We used a machine-learned model to estimate what the named method would give for every value below; these are not calculations or measurements. Some random noise has been added.

Here the binding energy Eb for neutral pair from neutral constituents (positive if bound) for interstitial Ru adjacent to vanadium on the Si site in zinc-blende Si₀.₅Ge₀.₅ (alloy with ordered site occupancy) is given by ML-HSE06 hybrid DFT as 1.4 eV.
For a carbon interstitial defect neighboring a substitutional niobium impurity in α-Ge, the pair binding energy (neutral defects, positive means attraction) at the ML-HSE06 hybrid DFT level of theory is about 2.59 eV.
The short answer is that the ML-HSE06 hybrid DFT binding energy E$_{b}$ (positive if bound) for neutral defects for the $\mathrm{Mo_{Si}}$–$\mathrm{Sc_{Si}}$ complex in Si is 2.4 eV.
The binding energy Eb (neutral pair from neutral constituents, isolated defects minus complex) for a substitutional Mg dopant complexed with a substitutional Mg dopant (Mg_Si–Mg_Si) in Si, according to ML-HSE06 hybrid DFT, is 1.42 eV.
For an interstitial F atom added to a complex of one vacancy and two Ga on adjoining lattice sites in diamond-cubic Ge (Fd-3m, no. 227) (remark: all defects neutral), the interstitial trapping energy at the ML-HSE06 hybrid DFT level of theory is 2.7 eV.
For the (Zn(i)–S(Ge)) defect complex in zinc-blende Si0.5Ge0.5 (an ordered alloy), the ML-HSE06 hybrid DFT binding energy (positive if they attract) (between neutral defects) is 1.9 eV.
Entry for the Cr_i defect bound to the CV complex in diamond cubic Si (Fd-3m): ML-HSE06 hybrid DFT attachment energy (one extra neutral interstitial joining a neutral cluster, positive if bound) = 3.96 eV.
